tetragonal MgBeSn2Sb4 [No. 82], fluorine at an interstitial site (F_i) by an ML model of the study of a defect (r2SCAN+rVV10, against HSE06's band edges) (remark: further charges may be stable) -> E_form (mid-gap Fermi level, growth conditions favoring the defect) 2.05 eV
monoclinic Ag2Hg2InV3O12 [No. 9], substitutional sodium impurity at the indium site (Na_In), at the allowed chemical potentials that minimize its formation energy by ML-r2SCAN with HSE06 band edges (remark: further charges may be stable) -> defect formation energy at mid-gap 1.07 eV
hexagonal WMoSe4 [No. 187], substitutional rhenium impurity at the molybdenum site (Re_Mo), at the allowed chemical potentials that minimize its formation energy by ML-r2SCAN+rVV10 with HSE06 band edges (remark: further charges may be stable) -> defect formation energy at mid-gap 0.70 eV
monoclinic Ba10Ir3O18(O2) [No. 5], barium monovacancy (V_Ba), at the allowed chemical potentials that minimize its formation energy by ML-r2SCAN with HSE06 band edges (remark: further charges may be stable) -> defect formation energy at mid-gap 2.30 eV
tetragonal K2SeBr6 (potassium hexabromoselenate) [No. 128], hydrogen at an interstitial site (H_i), at the allowed chemical potentials that minimize its formation energy by ML-r2SCAN+rVV10 with HSE06 band edges (remark: further charges may be stable) -> defect formation energy at mid-gap 1.09 eV
CuSCN [R3m], interstitial H by an ML model of the study of a defect (r2SCAN, against HSE06's band edges, with one trapped carrier's self-interaction removed) (remark: further charges may be stable) -> E_form (mid-gap Fermi level, growth conditions favoring the defect) 0.76 eV
cubic Ba2ZrHfO6 [No. 225], zirconium monovacancy (V_Zr), at the allowed chemical potentials that minimize its formation energy by ML-r2SCAN with HSE06 band edges (remark: further charges may be stable) -> defect formation energy at mid-gap 1.85 eV
trigonal Li3Ca2PN4 [No. 164], native nitrogen interstitial (N_i), at the allowed chemical potentials that minimize its formation energy by ML-r2SCAN with HSE06 band edges (remark: further charges may be stable) -> defect formation energy at mid-gap 3.36 eV
trigonal BaCu2SnS4 (CBTS) [No. 152], substitutional lanthanum impurity at the copper site (La_Cu), at the allowed chemical potentials that minimize its formation energy by ML-r2SCAN with HSE06 band edges (remark: further charges may be stable) -> defect formation energy at mid-gap 2.73 eV
triclinic RbAg2VCl8 [No. 2], substitutional cobalt impurity at the silver site (Co_Ag), at the allowed chemical potentials that minimize its formation energy by ML-r2SCAN+rVV10 with HSE06 band edges (remark: further charges may be stable) -> defect formation energy at mid-gap 0.13 eV
monoclinic MgMoO4 (magnesium molybdate) [No. 13], carbon at an interstitial site (C_i) by an ML model of the study of a defect (r2SCAN, against HSE06's band edges, with one trapped carrier's self-interaction removed) (remark: further charges may be stable) -> E_form (mid-gap Fermi level, growth conditions favoring the defect) 0.55 eV
cubic InP (indium phosphide) [No. 216], hydrogen at an interstitial site (H_i), at the allowed chemical potentials that minimize its formation energy by ML-r2SCAN+rVV10 with HSE06 band edges (remark: further charges may be stable) -> defect formation energy at mid-gap 1.60 eV